Estimated by a model fitted to DFT

R-3m Bi(0001) on Fd-3m C(111) by ML-r2SCAN+rVV10 (remark: this method failed a lab check: work of separation) -> interfacial work of separation 1.84 J m⁻²